Estimated by a model fitted to DFT

* rock-salt HoS(100)/orthorhombic Sb2S3(100) interface: ML-r2SCAN+rVV10 (remark: this method failed a lab check: work of separation) work of interfacial separation 1 J m-2
* hexagonal Ti(10-11)/hexagonal MgB2(0001) interface: ML-r2SCAN+rVV10 work of interfacial separation 7.99 J m-2
* L12 ScRh3(110)/fcc Ac(110) interface: ML-r2SCAN+rVV10 work of interfacial separation 3.86 J m-2
* bcc W(100)/monoclinic ZrTe3(10-1) interface: ML-r2SCAN+rVV10 work of interfacial separation 2.87 J m-2
* P-6m2 MoP(10-10) on P63/mmc Tc(10-11): ML-r2SCAN+rVV10 work of interfacial separation 4.45 J m-2
* tetragonal TiAl(101)/tetragonal Si3Ge(110) [diamond structure (100)] interface: ML-r2SCAN+rVV10 (remark: this method failed a lab check: work of separation) work of interfacial separation 2.68 J m-2
* bcc Na(110)/orthorhombic TiSi(210) interface: ML-r2SCAN+rVV10 work of interfacial separation 1.08 J m-2
* columbite MgNb2O6(100)/orthorhombic SrCO3(001) interface: ML-r2SCAN+rVV10 work of interfacial separation 1.79 J m-2
* orthorhombic PtGe2(010)/orthorhombic LaAsTe(001) interface: ML-r2SCAN+rVV10 (remark: this method failed a lab check: work of separation) work of interfacial separation 1.11 J m-2
* P41212 SiO2(101) on Pnma SrCaGe(001): ML-r2SCAN+rVV10 work of interfacial separation 2.88 J m-2
* hexagonal LiPd(10-11)/orthorhombic Co2Si(001) interface: ML-r2SCAN+rVV10 work of interfacial separation 3.09 J m-2
* monoclinic TiS3(001)/monoclinic InTaO4(010) interface: ML-r2SCAN+rVV10 work of interfacial separation 0.35 J m-2
* Pm-3m LaMg(111) on I4/mmm In(101): ML-r2SCAN+rVV10 work of interfacial separation 1.95 J m-2
* hexagonal Zr5Al3C(10-10)/orthorhombic SrHfO3(001) interface: ML-r2SCAN+rVV10 (remark: this method failed a lab check: work of separation) work of interfacial separation 1.8 J m-2
* Zr(0001) on VSi2(0001): ML-r2SCAN+rVV10 (remark: this method has passed no lab check, and failed one on pairs that react) work of separation (WoS) 4.04 J m-2
* Fm-3m HfB12(111) on Pm-3m CoAl(111): ML-r2SCAN+rVV10 work of interfacial separation 5.24 J m-2